* high-temperature hexagonal BaAl2O4(0001) contacted by tetragonal MoSi2(001): ML-r2SCAN+rVV10 with HSE06 band edges (remark: this method failed a lab check) electron barrier 1.5 eV
* monoclinic AlWO4(20-1) contacted by tetragonal TiAl3(112): ML-r2SCAN+rVV10 with HSE06 band edges (remark: this method failed a lab check) electron barrier 0.4 eV